- Re₃YO₁₂ in No. 176, neutral Re monovacancy, μ_Re at the Re-rich limit: ML-DFT (r2SCAN) defect formation energy 9.94 eV
- MnB in Pmma: ML-DFT (r2SCAN) bulk modulus K 246 GPa
- Zr₂SiN₄ in No. 194, N monovacancy: ML-DD-RSH-CAM (remark: further charges may be stable) donor level (+1/0) above E_v 2.06 eV
- Au₂Ca₅ in No. 15: ML-DFT (r2SCAN) Drude plasma frequency 2.81 eV
- InTiCo₂ in No. 225: ML-DFT (r2SCAN) Drude plasma frequency 3.59 eV
- Ti₉ScY₂Ca₆S₂₄ in No. 166: ML-DFT (r2SCAN) bulk modulus K 71 GPa
- glassy Al₀.₉Hf₀.₁O₁.₅₅: ML-r2SCAN+rVV10 (remark: a learned potential made the glass) ΔE_f -3.29 eV per atom
- RaNi₂As₂O₈ in No. 148: ML-DFT (r2SCAN) electron effective mass 0.43 mₑ
- V2AlC on diamond(001): ML-r2SCAN with HSE06 band edges (remark: this method failed a lab check) Schottky barrier Φ_n 3.90 eV
- Nb₃LaO₉ in No. 63: ML-DFT (r2SCAN) ΔE_f -3.13 eV per atom
- CaMo6O12 in R-3: ML-hybrid DFT (HSE06) predicted energy band gap 2.06 eV
- interface of SrSn₀.₇₅Ti₀.₂₅O₃ with KTaO₃, strained to K₀.₅Na₀.₅NbO₃ (001): an ML model of a dielectric-dependent hybrid + SOC (remark: this method failed a lab check) band offset CBM(KTaO₃) − CBM(SrSn₀.₇₅Ti₀.₂₅O₃) -1.37 eV